# Estimates from a network trained on simulations

1. β-Al1.5Ga0.5O3/β-Al0.5In0.25Ga1.25O3 heterostructure grown on β-Ga2O3(001): an ML model of a dielectric-dependent hybrid+SOC (remark: this method failed a lab check) valence band offset Ev(β-Al1.5Ga0.5O3) − Ev(β-Al0.5In0.25Ga1.25O3) -0.33 eV
2. PbTiO3/KNbO3 heterostructure grown on Sr0.5Pb0.5Zr0.25Ti0.75O3(001): an ML model of a dielectric-dependent hybrid+SOC (remark: this method failed a lab check) valence band offset Ev(PbTiO3) − Ev(KNbO3) 0.98 eV
3. Ba0.5Pb0.5SnO3/KTaO3 heterostructure grown on LSAT(001): an ML model of a dielectric-dependent hybrid+SOC (remark: this method failed a lab check) valence band offset Ev(Ba0.5Pb0.5SnO3) − Ev(KTaO3) 0.61 eV
4. β-Al1.5Ga0.5O3/β-In0.25Ga1.75O3 on β-Al0.75In0.25GaO3(−201): an ML model of a dielectric-dependent hybrid+SOC (remark: this method failed a lab check) valence band offset Ev(β-Al1.5Ga0.5O3) − Ev(β-In0.25Ga1.75O3) -0.50 eV
5. SrSnO3/KTa0.25Nb0.75O3 heterostructure grown on KNbO3(001): an ML model of a dielectric-dependent hybrid+SOC (remark: this method failed a lab check) valence band offset Ev(SrSnO3) − Ev(KTa0.25Nb0.75O3) -0.62 eV
6. β-Al0.25In0.5Ga1.25O3/β-Al1.25In0.5Ga0.25O3 heterostructure grown on β-AlIn0.25Ga0.75O3(001): an ML model of a dielectric-dependent hybrid+SOC (remark: this method failed a lab check) valence band offset Ev(β-Al0.25In0.5Ga1.25O3) − Ev(β-Al1.25In0.5Ga0.25O3) 0.31 eV
7. β-Al1.25In0.5Ga0.25O3/β-Al0.25In0.25Ga1.5O3 heterostructure grown on β-Al1.5In0.25Ga0.25O3(−201): an ML model of a dielectric-dependent hybrid+SOC (remark: this method failed a lab check) valence band offset Ev(β-Al1.25In0.5Ga0.25O3) − Ev(β-Al0.25In0.25Ga1.5O3) -0.01 eV
8. Ca0.5Pb0.5Zr0.75Sn0.25O3/Ba0.5Sr0.5ZrO3 on SrHf0.75Ti0.25O3(001): an ML model of a dielectric-dependent hybrid+SOC (remark: this method failed a lab check) valence band offset Ev(Ca0.5Pb0.5Zr0.75Sn0.25O3) − Ev(Ba0.5Sr0.5ZrO3) 1.43 eV